Q: What does ML-DFT (r2SCAN) give for Sc3Mg7Ru (P63/mmc, no. 194)?
A: The resistivity ρ at 300 K is 27 μΩ·cm.

Q: What does ML-PBEsol with spin–orbit coupling give for Ca9SiBi2 (P21/m, no. 11)?
A: The resistivity ρ at 300 K is 112 μΩ·cm.